Surrogate-model predictions

{"formula": "beta-Ga₂O₃", "sg": "C2/m", "case": "(Cᵢ + I_O) complex", "xc": "ML-estimated HSE06 hybrid DFT", "association energy for (I_O-Cᵢ)[3+] formed from I_O[+] + Cᵢ[2+] (isolated defects minus complex) [eV]": -0.9}